Learned estimates of DFT results for materials that may not exist (not calculations)

| formula | space group | case | theory | remark | result |
|---|---|---|---|---|---|
| CaMo3N6 | P6322 | (0001) surface | ML-DFT-PBEsol | - | surface energy 0.86 J/m^2 |
| K8Pb3Ge2S4 | P1 | - | ML-DFT-HSE06 | - | predicted energy gap 1.22 eV |
| Co10Pd2Au3 | I4/mmm | (001) surface | ML-DFT-r2SCAN | - | WF 4.82 eV |
| AcMg2Cr | Cmcm | - | ML-DFT-r2SCAN | - | G 22.6 GPa |
| Cs3CaCd2Br9 | P-3m1 | - | ML-r2SCAN+rVV10 | - | average electron effective mass 0.30 m0 |
| amorphous Sb40Ag6Se41Te13 | - | - | ML-r2SCAN+rVV10 | a learned potential made the glass | energy of formation from the elements -0.11 eV atom⁻¹ |
| Pt3Sn(111) on an YAlO3(100) substrate | - | - | ML-r2SCAN+rVV10 with HSE06 band edges | - | electron barrier height 3.87 eV |
| Mg3MoIrPd2Rh5 | P3m1 | (11-20) surface | ML-DFT-r2SCAN | - | WF 4.52 eV |
| hexagonal La(0001) deposited on cubic NaBr(100), lattice match 3 | - | - | ML-r2SCAN+rVV10 with HSE06 band edges | this method failed a lab check | electron barrier height 0.69 eV |
| Al2O3 covered by largely disordered Ti3Tl | - | - | ML-DFT-r2SCAN | a learned potential made the glass | unrelaxed work of separation 2.90 J/m^2 |
| AsSe2 | P21 | - | ML-r2SCAN+rVV10 | - | bulk elastic modulus 18.7 GPa |
| CuGaF6 | R-3 | - | ML-DFT-HSE06 | - | ion-clamped dielectric constant 2.90 |
| film of orthorhombic AlGaN2(100) [wurtzite (11-20)] on cubic CdSe(110) | - | - | ML-r2SCAN+rVV10 | this method failed a lab check | work of separation W_sep 0.76 J/m^2 |
| BL HgIn2Se4 | - | - | ML-r2SCAN+rVV10 | this method failed a lab check | ideal work of separation 0.331 J/m^2 |
| GdLa3(AsO4)4 | Cm | - | ML-DFT-r2SCAN | - | predicted energy gap 4.70 eV |
| Cs4Nb2Tl3Br13 | C2/c | - | ML-r2SCAN+rVV10 | without LO-TO splitting | highest Γ-point phonon frequency 234 cm^-1 |